Estimates for ideal, clean interfaces

[ML-predicted r2SCAN+rVV10] CoAl(110)/BaF2(110) (fluorite structure) interface (remark: this method failed a lab check: a work of adhesion's change between two substrates): work of separation = 0.46 J/m²
[ML-predicted r2SCAN+rVV10] fcc Pb(100) grown on cubic BeSe(100) (remark: this method failed a lab check: work of separation): work of separation = 0.56 J/m²
[ML-predicted r2SCAN+rVV10] cubic Xe(111) grown on hexagonal MoTe2(0001): work of separation = 0.18 J/m²
[ML-predicted r2SCAN+rVV10] I41/amd LuVO4(100) on I-42d CdSnAs2(101): work of separation = 0.46 J/m²
[ML-predicted r2SCAN+rVV10] Be(0001)/MoC(10−11) (tungsten carbide structure) interface (remark: this method has passed no lab check, and failed one on pairs that react): work of separation = 3.95 J/m²
[ML-predicted r2SCAN+rVV10] rock-salt LiI(110) grown on stannite Cu2CdGeTe4(110): work of separation = 0.45 J/m²
[ML-predicted r2SCAN+rVV10] Cmcm ZrSi2(010) on Pm-3n Mo3Ge(100): work of separation = 4.14 J/m²
[ML-predicted r2SCAN+rVV10] hexagonal Co(10-11) grown on bcc Li(100): work of separation = 2.32 J/m²
[ML-predicted r2SCAN+rVV10] cubic ScSe(100) grown on D03 LaMg3(100): work of separation = 1.08 J/m²
[ML-predicted r2SCAN+rVV10] zinc-blende BeTe(100) grown on monoclinic ZrSe3(001): work of separation = 0.41 J/m²
[ML-predicted r2SCAN+rVV10] P4/nmm ZrSiSe(001) on P41212 SiO2(001) (remark: this method failed a lab check: work of separation): work of separation = 0.98 J/m²
[ML-predicted r2SCAN+rVV10] orthorhombic Mg2SiO4(101) grown on cubic MgAl2O4(100): work of separation = 2.42 J/m²
[ML-predicted r2SCAN+rVV10] tetragonal K2UO4(001) grown on tetragonal AgYTe2(001): work of separation = 0.2 J/m²
[ML-predicted r2SCAN+rVV10] Mg(0001)/Zr-terminated SrZrO3(101) (orthorhombic perovskite structure) interface (remark: this method failed a lab check: a work of adhesion's change between two substrates): work of separation = 0.91 J/m²
[ML-predicted r2SCAN+rVV10] P-43m Cu3VS4(100) on Pa-3 SrN2O6(100): work of separation = 0.45 J/m²
[ML-predicted r2SCAN+rVV10] AlB2-type YSi2(11-20) grown on cubic PtAl(110): work of separation = 2.74 J/m²
[ML-predicted r2SCAN+rVV10] La(111) on Pb-ended PbTiO3(100) (tetragonal perovskite structure) (remark: this method failed a lab check: a work of adhesion's change between two substrates): work of separation = 1.42 J/m²
[ML-predicted r2SCAN+rVV10] C2/m Ni3Sn4(001) on Fm-3m SnF3(100) (remark: this method failed a lab check: work of separation): work of separation = 0.45 J/m²
[ML-predicted r2SCAN+rVV10] Zr(0001) on LiAlO2(100) (γ-LiAlO2 structure) (remark: this method failed a lab check: a work of adhesion's change between two substrates): work of separation = 0.95 J/m²
[ML-predicted r2SCAN+rVV10] rock-salt MgO(100) grown on rhombohedral NaHoS2(0001): work of separation = 0.36 J/m²
[ML-predicted r2SCAN+rVV10] antiperovskite Ti3AlN(110) grown on tetragonal VNi3(001): work of separation = 4.55 J/m²
[ML-predicted r2SCAN+rVV10] C15 LuIr2(111) grown on cubic Cu3Au(100): work of separation = 3.81 J/m²
[ML-predicted r2SCAN+rVV10] bcc K(110) grown on hexagonal Ti2AlC(0001): work of separation = 0.87 J/m²
[ML-predicted r2SCAN+rVV10] P63/mmc MnTe(10-12) on P4/mmm Ca3BN3(110): work of separation = 0.87 J/m²
[ML-predicted r2SCAN+rVV10] tetragonal BaTiO3(100) grown on hexagonal KSnAs(10-10): work of separation = 1 J/m²
[ML-predicted r2SCAN+rVV10] CuPd(110)/Li2O(110) (antifluorite structure) interface (remark: this method failed a lab check: a work of adhesion's change between two substrates): work of separation = 1.37 J/m²
[ML-predicted r2SCAN+rVV10] orthorhombic MoP2(010) grown on fcc Ni(111): work of separation = 3.01 J/m²
[ML-predicted r2SCAN+rVV10] tetragonal MnIr(112) grown on rock-salt HoS(100): work of separation = 2.46 J/m²
[ML-predicted r2SCAN+rVV10] Ba(110)/MoO2(010) (tugarinovite structure) interface (remark: this method has passed no lab check, and failed one on pairs that react): work of separation = 2.31 J/m²
[ML-predicted r2SCAN+rVV10] bcc Nb(110) grown on rock-salt InTe(111): work of separation = 2.32 J/m²
[ML-predicted r2SCAN+rVV10] tetragonal SrGa4(112) grown on monoclinic Ga4GeO8(001) (remark: this method failed a lab check: work of separation): work of separation = 1.31 J/m²
[ML-predicted r2SCAN+rVV10] Fm-3m Pt(110) on Fm-3m BaSe(100) (remark: this method failed a lab check: work of separation): work of separation = 1.6 J/m²